ML-DFT (r2SCAN) predicts that monoclinic RhAgZn4 (C2/m) has an absorption of a small sphere in water (700 to 1350 nm) of 4.40 μm²/μm³.
ML-DFT (r2SCAN) gives SrCuAl3 (Pnma) a reflectance (450 nm) of 60.4 %.
ML-r2SCAN+rVV10 predicts that monoclinic Y2Zn3Bi4Sb2Au (Pm) has a mean interband ε2 from 800 to 2500 nm of 28.2.
ML-DFT (r2SCAN) predicts that Sr2GaNi (Aea2) has a bulk over shear modulus of 2.35.
ML-DFT (r2SCAN) predicts that orthorhombic Hf2Al2V6Ni15 (Imm2) has a spin polarisation at Fermi level of 7 %.
ML-DFT (r2SCAN) predicts that rhombohedral La2Fe3Cu (R-3m) has an interband ε2 (3 eV) of 14.6.
ML-r2SCAN, of the electrons alone, at long wavelengths gives orthorhombic SrAu2SiSe4 (C2221) a refractive index of 2.70.
ML-r2SCAN+rVV10 with HSE06 band edges gives R-3 MgPSe3(0001) on a F-43m GaAs(110) substrate, coincidence cell 3 a conduction offset (film less substrate) of 0.20 eV.
ML-DFT (r2SCAN) gives orthorhombic BaRhGa2P (Pmmm) an interband ε2 (0.5 eV) of 25.8.
ML-DFT (r2SCAN) gives LaSm3Be4Si16N28 (P4/mmm) (at 300 K) a lattice thermal conductivity in 100 nm grains of 4.7 W/(m K).
ML-DFT (r2SCAN) gives YPt4Sr (Cmmm) a permittivity at 633 nm (ε2) of 21.3.
ML-DFT (r2SCAN) predicts that triclinic In9S8 (P1) has a vibrational free energy (298 K) of -41 meV/atom.
ML-DFT (r2SCAN) gives monoclinic IrPd2Au3Ga3 (Cm) a lowest plasma frequency of 3.88 eV.
ML-DFT (r2SCAN) gives Na7Sr3Zn6Cr4Ge6C4 (R-3m) a lowest plasma frequency of 0.20 eV.
ML-DFT (r2SCAN) predicts that Ru6AuCd (I4/mmm) has a reflectance (633 nm) of 70.3 %.
ML-r2SCAN+U+rVV10 predicts that Co2WF8 (P-1) has a vibrational free energy (50 K) of 51.6 meV/atom.